Pm-3m KZnF3(100) on R-3c Al2O3(0001) by ML-r2SCAN+rVV10 (remark: this method failed a lab check) -> work of separation 1.97 J/m²
tetragonal TiAl3(001)/orthorhombic CsCuO(100), fit 2 by ML-r2SCAN+rVV10 (remark: this method failed a lab check) -> work of separation 1.31 J/m²
Pm-3n Nb3Sn(100) on Pm-3m PbTiO3(100) by ML-r2SCAN+rVV10 (remark: this method failed a lab check) -> work of separation 2.69 J/m²
hexagonal NiSb(10-11)/cubic TiW(110) [bcc (110)] by ML-r2SCAN+rVV10 (remark: this method failed a lab check) -> work of separation 3.72 J/m²
Fm-3m Th(100) on Pm-3m YAg(110), fit 2 by ML-r2SCAN+rVV10 (remark: this method failed a lab check) -> work of separation 2.11 J/m²
R-3m Sb(0001) on P-3m1 Pr2O3(01-11), fit 2 by ML-r2SCAN+rVV10 (remark: this method failed a lab check) -> work of separation 0.39 J/m²
hexagonal Co(0001)/orthorhombic Cs2S3(110) by ML-r2SCAN+rVV10 (remark: this method failed a lab check) -> work of separation 1.01 J/m²
I4/m Hf5Te4(100) on Pmn21 Ag3PS4(110) by ML-r2SCAN+rVV10 (remark: this method failed a lab check) -> work of separation 0.71 J/m²
tetragonal SrS2(112)/cubic RbF(100) by ML-r2SCAN+rVV10 (remark: this method failed a lab check) -> work of separation 0.57 J/m²
hexagonal LaSeF(10-10)/cubic ZrOS(100) by ML-r2SCAN+rVV10 (remark: this method failed a lab check) -> work of separation 1.24 J/m²
4H SiC(11-20)/tetragonal NbP(001), fit 2 by ML-r2SCAN+rVV10 (remark: this method failed a lab check) -> work of separation 4.15 J/m²
tetragonal Sn(101)/hexagonal BaAgP(0001), fit 2 by ML-r2SCAN+rVV10 (remark: this method failed a lab check) -> work of separation 0.90 J/m²
orthorhombic perovskite BaTiO3(010)/tetragonal InGaAs2(100) [zincblende (110)], fit 2 by ML-r2SCAN+rVV10 (remark: this method failed a lab check) -> work of separation 1.04 J/m²
R-3c TeO3(01-12) on P63/mmc WSe2(0001) by ML-r2SCAN+rVV10 (remark: this method failed a lab check) -> work of separation 0.58 J/m²
R-3m LiCoO2(0001) on P21/c GeS2(001) by ML-r2SCAN+rVV10 (remark: this method failed a lab check) -> work of separation 0.41 J/m²
orthorhombic TlAgTe(100)/TmAs(100) [Fm-3m] by ML-r2SCAN+rVV10 (remark: this method failed a lab check) -> work of separation 0.61 J/m²